These calculated values have been blurred a little, so none is exact.

We report the approximate r2SCAN E(0/2-) - E$_{VBM}$ for Cl on Te's site next to N on Te's site in ZnTe (F-43m) (remark: the host may rearrange around Cl_Te–N_Te(-2)) as about 1.57 eV.
Approximate HSE06 | the F$_\text{O}$–Cl$_\text{O}$ center in corundum (aluminum oxide) | E(2+/0) - E$_{VBM}$ | about 6.3 eV
Here the E(2+/+) - E$_{VBM}$ for N on O's site next to Si on Al's site in θ-Al2O3 (C2/m) is given by approximate HSE06 as about 0.61 eV.
The approximate HSE06 result for the E(0/-) - E$_{VBM}$ of Fe on Ga's site next to Sc on Ga's site in wurtzite GaN (P63mc) is 2.7 eV.
Question: For the Zr$_\text{Y}$–Hf$_\text{Y}$ center in cubic yttria, what is the E(2+/+) - E$_{VBM}$ in approximate HSE06? Answer: 4.93 eV.
